orthorhombic AlLa₃Te₆ (Cmc2₁, No. 36), Te-on-La antisite by ML-DD-RSH-CAM (remark: further charges may be stable) -> acceptor ionization energy (0/-1) 0.8 eV